Formula, Symmetry, Theory, Electronic permittivity
GaV2MoO6, Cmcm, ML-r²SCAN, 6.44
K2CdSnCl6, "R3, no. 146", ML-r2SCAN and r2SCAN+rVV10, 3.33